Values estimated by a neural network for known or invented materials

monolayer h-BN on Pd(100) | ML-r2SCAN+rVV10 | unrelaxed separation energy per unit area 0.62 J/m²
W(100)/single-layer BiOI | ML-r2SCAN+rVV10 | unrelaxed separation energy per unit area 1.19 J/m²
monolayer GaTe on PtTe2 | ML-r2SCAN+rVV10 | unrelaxed separation energy per unit area 0.24 J/m²
monolayer h-BN on In(101) | ML-r2SCAN+rVV10 | unrelaxed separation energy per unit area 0.30 J/m²